# Properties predicted by machine learning for materials that may not exist (not simulated directly)

We ran ML-DFT-r2SCAN on amorphous nickel-tantalum-titanium (49 at.% Ni, 41 at.% Ta and 10 at.% Ti) (remark: a learned potential made the glass; the modulus is about 15% above a fully relaxed glass's) and found that its Young's modulus is 135 GPa.
We ran ML-r2SCAN+rVV10 on N2H3Ag3 (P2_1/m) and found that its mean electron effective mass is 0.40 electron masses.
We ran ML-DFT-r2SCAN on LuAsSe (Pnma) (remark: without LO-TO splitting) and found that its highest zone-center phonon frequency is 211 cm⁻¹.
We ran ML-DFT-HSE06 on Ba3SrSi2 (I4/mmm) and found that its predicted band gap is 0.00 eV.
When Te on Sb's site in RbSb2 (C2/m) is calculated with ML-r2SCAN+rVV10 with HSE06 band edges (remark: further charges may be stable), the transition level above valence band (0/-1) is 0.46 eV.
When Fr2Na3Ac2Ru3F17 (P2_1/c) is calculated with ML-DFT-r2SCAN, the formation energy is -2.94 eV per atom.
When non-crystalline Si22.3Sn14.8O40.3N22.6 is calculated with ML-r2SCAN+rVV10 (remark: a learned potential made the glass), the formation energy is -1.79 eV/atom.
We ran ML-DFT-PBEsol on RbNaLu2O4 (P6_3/mmc) and found that its static dielectric constant is 14.3.